{"compound": "monoclinic Ba3GeSe2F6", "space_group": "C2/m, #12", "method": "ML-r2SCAN+SOC", "linear spin-splitting coefficient of the conduction band [eV Å]": 0.0000}
{"compound": "trigonal Rb6Te2O", "space_group": "P-3m1, #164", "method": "ML-r2SCAN+SOC", "linear spin-splitting coefficient of the conduction band [eV Å]": 0.0000}